Rough figures, taken from calculations and perturbed at random

| compound | case | functional | result |
|---|---|---|---|
| α-Al2O3 | Zr on Al's site next to Zr on Al's site | approximate HSE06 | binding energy with pair and constituents neutral 1.2 eV |
| silicon | Ga_Si substitutional defect paired with one Fe atom in an interstitial position at nearest-neighbour distance | approximate HSE06 | neutral complex dissociation energy 1.5 eV |
| β-Ga2O3 | Mg on Ga's site next to a vacancy of O | approximate HSE06 | binding energy (positive if they attract) (Fermi level at the host's own trapped hole's level) -0.04 eV |